Learned estimates of DFT results.

- cubic MgAl₂S₄ [I4̄3d]: ML-r²SCAN (remark: without LO-TO splitting) top optical phonon 485 cm⁻¹
- cubic KBaZrTaO₆ [F4̄3m]: ML-r²SCANh (remark: without LO-TO splitting) top optical phonon 862 cm⁻¹
- rhombohedral Hf₅Sc₄Ti₅O₂₆ [R3]: ML-r²SCAN (remark: without LO-TO splitting) top optical phonon 794 cm⁻¹
- rhombohedral Ho₂SnI₂ [R3̄m]: ML-r²SCAN+rVV10 (remark: without LO-TO splitting) top optical phonon 174 cm⁻¹
- rhombohedral Pt₂Se [R3m]: ML-HSE06+D3 (remark: without LO-TO splitting) top optical phonon 233 cm⁻¹
- tetragonal Li₃FeNi₄F₁₈ [P4/nmm]: ML-r²SCAN+U (remark: without LO-TO splitting) top optical phonon 691 cm⁻¹
- orthorhombic MnGe₃O₈ [Immm]: ML-r²SCAN (remark: without LO-TO splitting) top optical phonon 838 cm⁻¹
- monoclinic NbBiPb₂O₈ [C2]: ML-HSE06 (remark: without LO-TO splitting) top optical phonon 764 cm⁻¹
- cubic Nb₂ZnGa₂CoNi₇ [Fm3̄m]: ML-r²SCAN (remark: without LO-TO splitting) top optical phonon 270 cm⁻¹
- orthorhombic ScO(IO₃) [Pnma]: ML-r²SCAN (remark: without LO-TO splitting) top optical phonon 851 cm⁻¹
- rhombohedral Ta₂PtS₆ [R3m]: ML-r²SCAN (remark: without LO-TO splitting) top optical phonon 401 cm⁻¹
- monoclinic Cs₆Zn₂O₅ [Cm]: ML-r²SCAN+rVV10 (remark: without LO-TO splitting) top optical phonon 582 cm⁻¹
- tetragonal YCr₂As₂ [I4/mmm]: ML-r²SCAN (remark: without LO-TO splitting) top optical phonon 266 cm⁻¹
- tetragonal EuZnAsF [P4/nmm]: ML-r²SCAN (remark: without LO-TO splitting) top optical phonon 281 cm⁻¹
- EuBr2 [R-3c]: ML-r²SCAN+rVV10 (remark: without LO-TO splitting) top optical phonon 143 cm⁻¹
- rhombohedral RhPtF [R3̄m]: ML-r²SCAN (remark: without LO-TO splitting) top optical phonon 334 cm⁻¹
- Li3MnO3 [P42/mnm]: ML-r²SCAN+U (remark: without LO-TO splitting) top optical phonon 727 cm⁻¹
- triclinic Mn₃PdP₂ [P1]: ML-r²SCAN (remark: without LO-TO splitting) top optical phonon 366 cm⁻¹
- orthorhombic Lu₄Ta₃SbO₁₆ [Pmmm]: ML-r²SCANh (remark: without LO-TO splitting) top optical phonon 860 cm⁻¹
- triclinic Pb₇CuZr₈O₂₄ [P1]: ML-B3LYP (remark: without LO-TO splitting) top optical phonon 778 cm⁻¹
- triclinic ScCr₄S₈ [P1̄]: ML-r²SCAN (remark: without LO-TO splitting) top optical phonon 373 cm⁻¹
- hexagonal BaCuH [P6₃/mmc]: ML-r²SCAN (remark: without LO-TO splitting) top optical phonon 955 cm⁻¹
- monoclinic YLuGa₄Bi₂O₁₂ [Cc]: ML-r²SCAN (remark: without LO-TO splitting) top optical phonon 710 cm⁻¹
- Re6Fe6C [Fd-3m]: ML-r²SCAN (remark: without LO-TO splitting) top optical phonon 587 cm⁻¹